Crystal, Symmetry, Case, Theory, Remark, Result
Al alloyed with N (T = 800 K), -, -, ML-r2SCAN meta-GGA, -, GB segregation free energy -0.32 eV
melt-quenched amorphous As4S12Se79Ti5, -, -, ML-r2SCAN+rVV10, a learned potential made the glass, formation energy per atom (E_form) -0.01 eV/atom
Ta alloyed with Mg (T = 550 K), -, -, ML-r2SCAN meta-GGA, -, GB segregation free energy -0.64 eV
tetragonal Zr8Ti5Tl15Ge4O8, I4/mmm, -, ML-r2SCAN meta-GGA, -, ω_p 2.79 eV
monoclinic ZrTi5N5 (zirconium titanium nitride), Cm, (20-1) face, ML-r2SCAN meta-GGA, -, γ_surf 1.64 J/m2
a-ZrO2–ScV interface, -, -, ML-r2SCAN meta-GGA, a learned potential made the glass, work of separation with slabs frozen at the interface geometry 4.58 J/m2
PdZr on amorphous HfO2 with 2 O/nm² between them, -, -, ML-r2SCAN meta-GGA, a learned potential made the glass, work of separation with slabs frozen at the interface geometry 3.63 J/m2
rhombohedral NiMn2Ti3(PO4)6, R3, -, ML-r2SCAN+U, -, ΔH_f -2.65 eV/atom
rhombohedral LiYS2 (lithium yttrium sulfide), R-3m, -, ML-r2SCAN meta-GGA, -, conduction-band effective mass 0.51 mₑ
orthorhombic La-Mn-Gd-Ga compound La8MnGd24Ga15, Cmm2, (110) face, ML-r2SCAN meta-GGA, -, γ_surf 1.03 J/m2
Pt(001)–CuAl2-structured Mo2B(101) interface, -, -, ML-r2SCAN+rVV10, this method failed a lab check, interfacial cleavage energy 5.25 J/m2
melt-quenched amorphous Ge18S49Si33, -, -, ML-r2SCAN+rVV10, a learned potential made the glass, formation energy per atom (E_form) -0.34 eV/atom